Rough figures, taken from calculations and perturbed at random.

Here the binding energy (positive if they attract) (between neutral defects) for a Ga–Mn defect pair (Ga(Si)–Mnᵢ) in diamond cubic silicon is given by approximate DFT-HSE06 as 1.31 eV.
For CoO(100) [Fm3̄m] on a Cu₂CdGeTe₄(001) [I4̄2m] substrate, we find the approximate r²SCAN+rVV10 with HSE06 band edges conduction offset (film less substrate) to be about 1.8 eV.
Turning to InN(112̄0) [P6₃mc] on a CuBr(110) [F4̄3m] substrate, the approximate r²SCAN+rVV10 with HSE06 band edges valence offset (film less substrate) amounts to -0.5 eV.
With exchange and correlation described by approximate DFT-r2SCAN, the top of the highest hop in which the guest moves for Be migration by the vacancy mechanism in CdTe (F-43m, zinc-blende, on Cd's site, paired with a vacancy of Cd, charge -2) (remark: The lowest form's or the saddle's largest moves, in the smaller cell and then in HSE06, add up to over 0.8 Å, so HSE06's value is less sure) is about 1.45 eV.
If you need the metastable transition level below conduction band (-1/-2) for a S–vacancy defect pair (S(O)–V(Ga)) in monoclinic gallium oxide (remark: S_O–v_Ga can rearrange into a lower defect), approximate DFT-HSE06 gives 0.68 eV.
Estimated unrelaxed work of separation for 1L MoTe₂ supported on WSi₂(110) (approximate r²SCAN+rVV10): 0.88 J/m².
If you need the electron barrier for Rh(110) [Fm3̄m] deposited on TbPO₄(100) [I4₁/amd] (remark: this method failed a lab check: a barrier's change between two metals on one substrate; 4f levels left out), approximate r²SCAN+rVV10 with HSE06 band edges gives 3.72 eV.
Approximate r²SCAN with HSE06 band edges puts the hole barrier for Ti₅Ge₃/AlSb(001) (remark: this method failed a lab check: a barrier's change between two contacts on one III–V crystal; this method failed a lab check: a barrier's change between two nitrides or other such compounds on Si or Ge) at 0.1 eV.
